{"compound": "WSe₂ monolayer/RhTe₂", "method": "ML-r²SCAN+rVV10", "unrelaxed work of separation [J/m²]": 0.32}
{"compound": "SnSe₂ monolayer/Zn(10-10)", "method": "ML-r²SCAN+rVV10", "unrelaxed work of separation [J/m²]": 0.64}
{"compound": "Bi₂Se₃ monolayer/Cd(10-10)", "method": "ML-r²SCAN+rVV10", "unrelaxed work of separation [J/m²]": 0.45}
{"compound": "BiOBr monolayer/TiC(100)", "method": "ML-r²SCAN+rVV10", "unrelaxed work of separation [J/m²]": 0.33}
{"compound": "BiOCl monolayer/Ru(11-20)", "method": "ML-r²SCAN+rVV10", "unrelaxed work of separation [J/m²]": 0.87}
{"compound": "PbI₂ monolayer/Au(100)", "method": "ML-r²SCAN+rVV10", "unrelaxed work of separation [J/m²]": 0.44}
{"compound": "α-In₂Se₃ monolayer (octahedral In down)/1T-TaS₂", "method": "ML-r²SCAN+rVV10", "unrelaxed work of separation [J/m²]": 0.26}
{"compound": "monolayer Bi2Te3 on TiC(100)", "method": "ML-r²SCAN+rVV10", "unrelaxed work of separation [J/m²]": 0.43}
{"compound": "SnO monolayer/AuAl₂(111)", "method": "ML-r²SCAN+rVV10", "unrelaxed work of separation [J/m²]": 0.81}
{"compound": "HfS₂ monolayer/Ag(111)", "method": "ML-r²SCAN+rVV10", "unrelaxed work of separation [J/m²]": 0.74}
{"compound": "TiS₃ monolayer/Ti₂CCl₂", "method": "ML-r²SCAN+rVV10", "unrelaxed work of separation [J/m²]": 0.28}
{"compound": "MoS₂ monolayer/VN(100)", "method": "ML-r²SCAN+rVV10", "unrelaxed work of separation [J/m²]": 0.68}